Estimated by a model fitted to DFT

According to estimated HSE06, one Ba atom in place of a host Al atom next to Na at a site normally held by Al in wurtzite AlN (remark: shallow levels aren't counted) has a transition level below conduction band (0/-1) of 4.08 eV.

At the ML-estimated HSE06 level, fluorine at an oxygen site beside beryllium on the hafnium site in m-HfO2 shows a stabilization energy of the pair in Be_Hf(0) + F_O(+1) → Be_Hf–F_O(+1) of 0.64 eV.

According to surrogate HSE06, a complex of N replacing an O atom and a V_Zr vacancy in monoclinic ZrO2 (remark: shallow levels aren't counted) has a +1/0 thermodynamic level (from VBM) of 2.49 eV.

At the ML-HSE06 level, the Mg_Ga-H_i complex in wurtzite GaN (P63mc) shows a binding energy (positive if they attract) (Fermi level at the valence band's top) of 0.98 eV.

According to ML-predicted HSE06, the Ga_Si-K_i complex in 4H-SiC has a binding energy evaluated at the conduction band's bottom of 0.68 eV.

At the surrogate HSE06 level, a pair made of interstitial vanadium and Al-site Si in α-Al2O3 (#167) (remark: shallow levels aren't counted) shows a (−/2−) charge transition level above the VBM of 7.2 eV.

According to ML-estimated HSE06, one Li atom in an interstitial position directly beside interstitial Li in ZB GaAs has a pair binding energy (Li_i(+1) + Li_i(+1) → Li_i–Li_i(+2)) of -0.3 eV.

According to ML-predicted HSE06, an O vacancy paired with a Cu interstitial in α-quartz SiO2 (remark: shallow levels aren't counted) has a +3/+1 charge-state transition energy above the VBM of 1.3 eV.